ML-r²SCAN predicts that Cr3Ge2Sc4V3 [Immm] has a plasma energy of 1.88 eV.

ML-r2SCAN with HSE06 band edges gives the Ca(i) defect in BrCaF [P4/nmm] (remark: further charges may be stable) an ε(+1/0) − E_v of 5.81 eV.

ML-r²SCAN gives Ga9Hf4Mn8Ta3 [P1] a modulus of rigidity (G) of 79 GPa.

ML-r²SCAN predicts that Cu6Ge5Y3 [Immm] has a ρ(300 K) of 28.5 μΩ-cm.